Machine-learning estimates for materials that may not exist (not simulated directly):

formula  functional  remark  formation energy per atom (ΔE_f) [eV atom⁻¹]
melt-quenched amorphous (SiO2)0.573(Al2O3)0.233(Ta2O5)0.1(TiO2)0.093  ML-r2SCAN meta-GGA  a learned potential made the glass  -3.0